At the ML-DFT (r2SCAN) level, AuPtZr (No. 63) shows a bulk modulus B of 180 GPa.
At the ML-r2SCAN+U level, Zn2Fe3S6O24 (No. 216) shows a bulk modulus B of 80 GPa.
According to ML-DFT (r2SCAN), BeIn3 (No. 63) has a bulk modulus B of 48.4 GPa.
According to ML-DFT (r2SCAN), AlCsGe4S13 (No. 2) has a bulk modulus B of 12.8 GPa.
According to ML-DFT (r2SCAN), Ti2NaO2N (No. 164) has a bulk modulus B of 169 GPa.
According to ML-r2SCAN+rVV10, Mg2InAl3Te4Se4 (P2) has a bulk modulus B of 34.8 GPa.
At the ML-DFT (r2SCAN) level, Pd7Sc3P4 (No. 12) shows a bulk modulus B of 157 GPa.
At the ML-DFT (r2SCAN) level, Sr2As3O9I (No. 194) shows a bulk modulus B of 63 GPa.
According to ML-DFT (r2SCAN), Pd3CuSb8 (R-3) has a bulk modulus B of 90 GPa.
At the ML-DFT (r2SCAN) level, Cu6AlCa3O12 (No. 52) shows a bulk modulus B of 121 GPa.
According to ML-DFT (r2SCAN), ZnAuZrY (No. 216) has a bulk modulus B of 101 GPa.
According to ML-DFT (r2SCAN), Sn2RhLa2 (No. 12) has a bulk modulus B of 69 GPa.